{"compound": "monoclinic PdInTe4", "space_group": "C2/m", "method": "ML-r2SCAN+rVV10", "interband imaginary permittivity ε″ at 0.75 eV": 58}
{"compound": "monoclinic La2Pt2InGa3", "space_group": "Cm", "method": "ML-r²SCAN", "interband imaginary permittivity ε″ at 0.75 eV": 35.8}
{"compound": "orthorhombic Lu18Mn10Fe3Bi6As2", "space_group": "Pmmm", "method": "ML-r²SCAN", "interband imaginary permittivity ε″ at 0.75 eV": 28.7}
{"compound": "VPtSi", "space_group": "Pnma", "method": "ML-r²SCAN", "interband imaginary permittivity ε″ at 0.75 eV": 20.7}
{"compound": "orthorhombic Zn6Pd5Pt6Rh4", "space_group": "Cmmm", "method": "ML-r²SCAN", "interband imaginary permittivity ε″ at 0.75 eV": 76}
{"compound": "La4Ga8FeCu6Ru", "space_group": "I-4m2", "method": "ML-r²SCAN", "interband imaginary permittivity ε″ at 0.75 eV": 55}
{"compound": "Ti3Sn2N2", "space_group": "P-4m2", "method": "ML-r2SCAN+rVV10", "interband imaginary permittivity ε″ at 0.75 eV": 41.6}
{"compound": "LaIr3Mo2", "space_group": "P6/mmm", "method": "ML-r²SCAN", "interband imaginary permittivity ε″ at 0.75 eV": 58}